Estimates from a network trained on simulations for real and hypothetical materials (not first-principles results):

Ba4N12Te (R-3), (10-10) surface by ML-DFT-r2SCAN → specific surface energy 0.33 J/m2
In$_{4}$SbP$_{3}$ (P$\bar{4}$3m), phosphorus–antimony anti-site defect pair, charge: 0 by ML-r2SCAN+rVV10 → site-exchange energy for two neighboring atoms -0.25 eV
As$_{3}$SeI$_{2}$ (Imm2), (0 1 0) slab by ML-DFT-r2SCAN → specific surface energy 0.07 J/m2
Tl2HfS3 (Cmce) by ML-DFT-r2SCAN → electron band mass 0.76 mₑ
stack with a mixed oxide of polonium (50%) and cesium (50%) between amorphous SiO$_{2}$ and amorphous HfO$_{2}$ at a coverage of 3.6×10¹⁴ cations/cm² by ML-DFT-r2SCAN (remark: a learned potential made the glass; this method failed a lab check; the HfO2 is largely crystalline) → ΔV$_{th}$ -1.613 V
SbTeS (Cmcm) by ML-r2SCAN+rVV10 → plasma energy 4.51 eV
C8H2O4Br4 (C2/m) by ML-r2SCAN+rVV10 (remark: without LO-TO splitting) → highest optical phonon frequency at Γ 2798 cm^-1
Al$_{3}$TeS$_{2}$ (Cm), (0 1 0) slab, from the bulk band edges by ML-DFT-r2SCAN → valence band maximum below the vacuum level 5.56 eV
MgTbCsTe$_{3}$ (Cmcm) by ML-r2SCAN+rVV10 → hole mass 0.58 mₑ
FeTi$_{3}$Hf$_{2}$F$_{18}$ (C2) by ML-r2SCAN+U → estimated band gap 1.23 eV
Al$_{2}$AuRuCa (P4/nmm) by ML-DFT-r2SCAN → plasma energy 4.37 eV
Nd$_{3}$YO$_{6}$ (P2$_{1}$/m) by ML-DFT-r2SCAN (remark: without LO-TO splitting) → highest optical phonon frequency at Γ 588 cm^-1
Zr$_{3}$ScSb$_{2}$ (I4mm), (1 0 0) slab by ML-r2SCAN+rVV10 → specific surface energy 1.53 J/m2
Mg3Rh8Ga4 (R3) by ML-DFT-r2SCAN → estimated band gap 0.00 eV
Lu$_{2}$Si$_{2}$O$_{7}$ (C2/m), Sb substituting for Lu, in the growth that favours it most by ML-r2SCAN with HSE06 band edges (remark: further charges may be stable) → formation energy with the Fermi level at midgap 0.92 eV
Al5Sb3Te3 (Pmm2) by ML-r2SCAN+rVV10 and PBEsol+U → static dielectric constant κ 11.1